Task: estimate the ML-DFT (r2SCAN) result for LaPt2Zn9 (#141).
Answer: plasma energy 3.25 eV

Task: estimate the ML-DFT (r2SCAN) result for V_Ga^{0} in SrZnGa2S5 (#8) (Ga-rich growth conditions).
Answer: defect formation energy 3.79 eV

Task: estimate the ML-r2SCANh result for Mn4In4Se5S5 (#17) (remark: without LO-TO splitting).
Answer: highest optical phonon frequency at Γ 343 cm^-1

Q: What does ML-DFT (r2SCAN) give for amorphous NbTaTiOx (Nb:Ta:Ti = 73:20:7) (remark: a learned potential made the glass)?
A: The low-frequency dielectric constant is 23.5.

Q: What does ML-DFT (r2SCAN) give for (Ta,Be)O_x-inserted amorphous SiO2/HfO2 (inserted cations: 75% Ta, 25% Be) (remark: a learned potential made the glass; this method failed a lab check; the HfO2 is largely crystalline)?
A: The shift in threshold voltage is -0.067 V.

Q: What does ML-r2SCAN+rVV10 with HSE06 band edges give for Rh(001) deposited on Li2SiO3(100)?
A: The Φ_Bn is 3.35 eV.

Q: What does ML-DFT (r2SCAN) give for TiSnF6 (C2) (remark: without LO-TO splitting)?
A: The highest optical phonon frequency at Γ is 626 cm^-1.

Task: estimate the ML-r2SCAN+rVV10 result for Cmcm YGe3(001) on P-3m1 SrZn2P2(0001) (remark: this method failed a lab check).
Answer: W_sep 1.02 J/m^2

Q: What does ML-hybrid DFT (HSE06) give for SrAg(CO3)2 (C2/c)?
A: The clamped-ion dielectric permittivity ε(∞) is 4.58.

Q: What does ML-DFT (r2SCAN) give for Hf5Sc15N12O8 (#35)?
A: The resistivity ρ at 300 K is 25.0 μΩ-cm.

Task: estimate the ML-r2SCAN+rVV10 with HSE06 band edges result for single-layer ZrS2/Cu(110) (remark: this method failed a lab check).
Answer: Φ_Bn 0.35 eV

Task: estimate the ML-r2SCAN with HSE06 band edges result for interstitial O in BeAl10O16 (R3m) (remark: further charges may be stable).
Answer: acceptor ionization energy (0/−1) 3.69 eV